None of the values below was calculated or measured; each is a machine-learned estimate of what the named method would yield. Some random noise has been added.

The work of separation for the Al3Sc(111)/TiSi2(111) (C54 structure) interface after the addition of 3.7 Cl atoms per square nanometre (remark: this method has passed no lab check, and failed one on pairs that react), according to surrogate r2SCAN+rVV10, is about 0.8 J/m².
Question: For Rh(111) on WO3(010) (monoclinic tungsten trioxide structure) with B at an areal density of 6.3 nm^-2 where the two meet (remark: this method failed a lab check: a work of adhesion's change between two substrates), what is the relaxed interfacial work of separation in surrogate r2SCAN+rVV10? Answer: 1.47 J/m².
The entry for the Mo(110)/Ti-ended aluminium diboride-type TiB2(0001) interface after the addition of C impurities at 1.1e15 cm⁻² (remark: not checked against measurements) records the surrogate r2SCAN relaxed interfacial work of separation as 5.6 J/m2.
The entry for Cu(111) bonded to TiN(110) (rock salt structure) with B at a dose of 4.8e14 cm^-2 in between (remark: this method has passed no lab check, and failed one on pairs that react) records the surrogate r2SCAN+rVV10 work of separation as about 3.18 J/m2.
The value we adopt for the surrogate r2SCAN relaxed separation work of K(110) on Ta2C(01-11) (anti-CdI2 structure) with O at an areal density of 11.5 nm^-2 where the two meet (remark: not checked against measurements) is 1.7 J/m².
Entry for an overlayer of TiAl(101) on CaO(001) (rock salt structure) with Cl at 1.5 atoms per nm² at the buried interface (remark: not checked against measurements): surrogate r2SCAN relaxed interfacial work of separation = about 0.37 J/m2.
If surrogate r2SCAN+rVV10 is used for Sr(111) deposited over a sheet density of 1.2e15 O atoms per cm² on TiAl-ended antiperovskite-type Ti3AlC(001) (remark: this method has passed no lab check, and failed one on pairs that react), the resulting work of adhesion (energy per area to part the interface into relaxed surfaces, leaving the impurity where the energy is lower) is 2.1 J/m².
For MoN(10-11) (δ-MoN structure) covered first with Mg impurities at 1.0e15 cm⁻² and then with Rh(111) (remark: this method has passed no lab check, and failed one on pairs that react), we find the surrogate r2SCAN+rVV10 relaxed film-substrate work of separation to be 3.12 J/m².
The surrogate r2SCAN+rVV10 result for the relaxed separation work (lower of the values for leaving the impurity on the film or on the substrate) of Cu(111)/TaN-ended ε-TaN-type TaN(11-21) with N at an areal density of 5.7 nm^-2 between film and substrate (remark: this method has passed no lab check, and failed one on pairs that react) is 1.7 J/m².
Going by surrogate r2SCAN, the relaxed work of separation for Ir(001) on Pd2Si(10-11) (Fe2P structure) with Cl at an areal density of 11.0 nm^-2 where the two meet (remark: not checked against measurements) should be 0.71 J/m2.
Surrogate r2SCAN predicts the work of separation (relaxed, with the impurity staying on whichever surface gives the lower energy) for the Al(111)/C49-type TiSi2(010) boundary decorated with a sheet density of 9.6e14 S atoms per cm² (remark: not checked against measurements) to be about 0.7 J/m2.
Surrogate r2SCAN+rVV10 puts the work of separation (relaxed separated slabs minus the joined interface, per unit area, with the impurity on its preferred side) for the Sn(100)/TaC(001) (rock salt structure) stack with 11.9 atoms/nm² of Si between the layers (remark: this method has passed no lab check, and failed one on pairs that react) at 1.2 J/m2.
Property: relaxed work of adhesion; system: MnP-type NiGe(210) covered first with 4.0 O atoms per square nanometre and then with Fe(110) (remark: not checked against measurements); surrogate r2SCAN value: 2.21 J/m2.
